Neural-network predictions for known or invented materials (not calculations):

| Compound | Space group | Case | Method | Surface energy [J/m2] |
|---|---|---|---|---|
| Sr₆Ge₃C₂Se₄(101̄0) surface | #164 | - | ML-DFT (r2SCAN) | 0.65 |
| Sc₄TaS₄(112̄) surface | #12 | - | ML-DFT (PBEsol) | 0.88 |
| LiWO2(PO4) | Pna21 | (010) surface | ML-DFT (r2SCAN) | 0.59 |
| Np2SbN2 | I4/mmm | (001) surface | ML-DFT (r2SCAN) | 1.02 |
| Y₃NbCu₄(321) surface | #229 | - | ML-DFT (r2SCAN) | 1.33 |
| Sr₃AgWO₆F(001) surface | #4 | - | ML-DFT (r2SCAN) | 0.62 |
| YV₂Fe₁₅Co(101̄) surface | #12 | - | ML-DFT (r2SCAN) | 2.37 |
| C₇H₆O₃S(101̄) surface | #14 | - | ML-DFT (r2SCAN) | 0.08 |